Estimates, from a fitted model

# ML-estimated volume per atom [Å³ per atom]; ML-estimated formation enthalpy [eV per atom]; ML-estimated modulus of rigidity [GPa]; ML-estimated elastic modulus E [GPa]
K3GaO3, 18.10 -1.91 17.5 47
Ca3Cd3Ni4Ge5, 18.43 -0.45 38.5 100
SmHfCu2, 19.10 -0.22 33.8 90
RbAlRu3Br13, 30.3 -0.82 6.3 17
SrHo2S4, 24.0 -2.41 35.1 90
GaAsPd5, 15.05 -0.48 59 170
La2Mn2S7 (Fd-3m), 21.3 -1.59 31.9 78
TbGa4, 19.10 -0.47 36.1 90
RbSeO2Cl, 22.2 -1.38 8.5 22
Mn0.02Mg0.98As2H24O18, 8.96 -1.21 12.5 31
Tb2B17, 8.91 -0.36 144 340
SrSi3Pt0.9Au0.1 (I4mm), 18.51 -0.61 55 140
Hf6Ag7F31, 13.47 -3.08 16.6 43
Al9Mg3Ge5Ni, 18.14 -0.19 37.1 100
P0.6Cu3.4Pd, 12.48 -0.20 42.4 120
Cs4HoMnCoF13, 18.24 -3.16 15.1 37
ScFe8S5, 13.46 -0.61 59 150
NdGa2Sn3, 24.3 -0.44 29.8 77
PH6Cd6BrO3, 15.25 -0.62 16.3 43
Ca17Al3O7, 23.1 -1.76 28.7 71
K3Na3LaB4N3, 18.48 -0.56 21.7 54
AgBiS1.78Se0.22, 23.1 -0.27 17.5 45
SrGeN2, 14.65 -0.79 50.0 130
Rb9Nb4V3S6O16, 20.7 -2.25 15.9 41
Gd7Te2Au2, 28.3 -0.94 27.2 71
Tl2CoSiO4, 15.79 -1.78 24.0 62
KSbH3O3F, 13.22 -1.52 12.4 32
Cs3In0.89Bi1.11Br9, 37.9 -1.43 7.2 18
Ge3.2064Si0.8016Bi2.92, 26.8 0.04 18.1 49
Li10SbH11NF, 10.08 -0.60 19.5 46
In2Si2Ag2SnSe10, 25.9 -0.51 16.6 42
Mg5Mo2N8, 12.87 -0.86 58 150